* ZrO2(110) (polar orthorhombic hafnia type)–Ce(001) interface: ML-r2SCAN+rVV10 (remark: this method failed a lab check) work of separation W_sep 2.0 J m-2
* monoclinic NaSb5Te8 [No. 10]: ML-r2SCAN+rVV10 enthalpy of formation -0.2 eV/atom
* Pd(110) contact to monolayer GaTe: ML-r2SCAN+rVV10 unrelaxed work of separation W_sep 1.6 J m-2
* wurtzite-derived Zn3WN4, Li-for-Zn substitution: ML-HSE (remark: further charges may be stable) acceptor ionization energy (0/−) 0.2 eV
* TaIr3 deposited on c-BN(001): ML-r2SCAN with HSE06 band edges (remark: this method failed a lab check) Ec − EF at the interface 3.5 eV
* tetragonal CsSc2OTeSe(111) surface [No. 99]: ML-r2SCAN+rVV10 WF 2.7 eV
* Rb2FZnO4·2H2O [P21/c]: ML-r²SCAN electron band mass 14 m_0
* amorphous ZrSrOx (Zr:Sr = 73:27): ML-r2SCAN+rVV10 (remark: a learned potential made the glass) Young's modulus E 106 GPa
* amorphous B0.9Sc0.1O2.06N0.23 on 4H-SiC: ML-r2SCAN with hybrid band edges (remark: a learned potential made the glass; this method failed a lab check) CBO (B0.9Sc0.1O2.06N0.23 relative to 4H-SiC) 2.7 eV
* Sr(111) on Zr-ended Zr2SnC(0001) (211 MAX structure): ML-r2SCAN+rVV10 (remark: this method failed a lab check) work of separation W_sep 1.9 J m-2
* triclinic Sr3MnHf2O9 [No. 2]: ML-HSE predicted band gap 3.6 eV
* TaPd2Te3 bilayer: ML-r2SCAN+rVV10 (remark: this method failed a lab check) ideal work of separation 0.37 J m-2